Every entry in this file is a machine-learned estimate of what the listed functional would return, not a calculated or measured result. Some random noise has been added.

At the estimated r2SCAN+rVV10 level, the relaxed separation energy per unit area for V(110) deposited over S at an areal density of 7.7 nm^-2 on MgAl2O4(001) (spinel structure) (remark: this method failed a lab check: a work of adhesion's change between two substrates) is 0.5 J/m2.
Going by estimated r2SCAN+rVV10, the relaxed separation work (lower of the values for leaving the impurity on the film or on the substrate) for the TiN(001)/C49-type TiSi2(111) boundary decorated with 0.43 ML of O (remark: this method has passed no lab check, and failed one on pairs that react) should be 0.39 J/m2.
The estimated r2SCAN data give the relaxed separation work (lower of the values for leaving the impurity on the film or on the substrate) for the Rh(001)/bixbyite-type Sc2O3(110) interface with Cl at 0.56 monolayer coverage (remark: not checked against measurements) as about 0.3 J/m².
What does estimated r2SCAN+rVV10 give for the relaxed interfacial work of separation of BaSO4(100) (baryte structure) coated with Ru(0001), with a sheet density of 1.4e15 H atoms per cm² at the boundary (remark: this method failed a lab check: a work of adhesion's change between two substrates)? 0.45 J/m².
For Al(111) on MgF2(110) (rutile structure) with 11.4 atoms of N per square nanometre where the two meet (remark: this method failed a lab check: a work of adhesion's change between two substrates), the relaxed separation energy per unit area at the estimated r2SCAN+rVV10 level of theory is 1.3 J/m².
The estimated r2SCAN+rVV10 data give the relaxed work of adhesion for TiAl(101) on TaN-ended Ta2N(11-21) (ε-Fe2N structure) with 10.8 atoms/nm² of H between them (remark: this method has passed no lab check, and failed one on pairs that react) as 2.52 J/m2.
